Surrogate-model predictions

the TiSi (001)/GeSb2Te4 (0001) interface was studied in ML-estimated r2SCAN+rVV10 (remark: this method failed a lab check: work of separation), where its work of separation W_sep equals 0.9 J/m².
Within ML-estimated r2SCAN+rVV10, the Pd (110)/Cu2HgGeS4 (103) interface (remark: this method failed a lab check: work of separation) is found to have a work of separation W_sep of 2.3 J/m².
Within ML-estimated r2SCAN+rVV10, the ZrSi (010)/SrTiO3 (110) interface (remark: this method failed a lab check: work of separation) is found to have a work of separation W_sep of 1.2 J/m².
the TaN (10-10) [P-6m2]/InPS4 (100) interface was studied in ML-estimated r2SCAN+rVV10 (remark: this method failed a lab check: work of separation), where its work of separation W_sep equals 0.3 J/m².
Within ML-estimated r2SCAN+rVV10, Pm-3m MgPd(110) on Fm-3m Au(100) is found to have a work of separation W_sep of 2.7 J/m².
Within ML-estimated r2SCAN+rVV10, P63/mmc Nb2GaC(0001) on Fd-3m PrPt2(100) is found to have a work of separation W_sep of 4 J/m².
the YRh2 (100)/Au (111) interface was studied in ML-estimated r2SCAN+rVV10, where its work of separation W_sep equals 3.1 J/m².
Within ML-estimated r2SCAN+rVV10, the cubic TaN (100)/PrCd (100) interface is found to have a work of separation W_sep of 2 J/m².